Task: estimate the ML-r2SCAN meta-GGA result for Ni3Mn2Si3 (Pnma).
Answer: plasma frequency 2.15 eV

Q: What does ML-r2SCAN meta-GGA give for Sc3Zr3Te4S4 (Cmmm)?
A: The plasma frequency is 2.55 eV.

Task: estimate the ML-r2SCAN meta-GGA result for Ho5Co3Re9Ge10Os7 (Immm).
Answer: plasma frequency 1.85 eV

Q: What does ML-r2SCAN meta-GGA give for Ni2Ca3Si4 (C2/m)?
A: The plasma frequency is 3.65 eV.